Task: estimate the ML-DFT (r2SCAN) result for ZrAu6In (space group P-1, No. 2).
Answer: electrical resistivity at 300 K 31.2 μΩ·cm

Task: estimate the ML-r2SCAN+rVV10 result for In0.44P0.16H0.4 glass (density 1.908 g/cm³) (remark: a learned potential made the glass).
Answer: formation energy per atom -0.06 eV/atom

Q: What does ML-DFT (r2SCAN) give for Au6In2Si (space group R-3m)?
A: The bulk modulus B is 105 GPa.

Task: estimate the ML-DFT (PBEsol) result for Nd15MgAs6Pb4Se15 (space group Ima2).
Answer: electrical resistivity at 300 K 48 μΩ·cm

Q: What does ML-r2SCAN+rVV10 give for amorphous Si73N27 oxynitride with 39% N (remark: a learned potential made the glass)?
A: The formation energy per atom is -1.86 eV/atom.

Q: What does ML-r2SCAN+rVV10 give for Ti0.68Si0.27Y0.05O1.97 glass (remark: a learned potential made the glass)?
A: The formation energy per atom is -3.22 eV/atom.

Q: What does ML-r2SCAN+rVV10 give for K6OCl4 (space group R-3c) (remark: without LO-TO splitting)?
A: The highest optical phonon frequency at Γ is 307 cm^-1.

Q: What does ML-r2SCAN+rVV10 with HSE06 band edges give for Pm-3m LiTl(110) on Ibam Ba2ZnBi2(010) (remark: this method failed a lab check)?
A: The φ_Bn is 0.14 eV.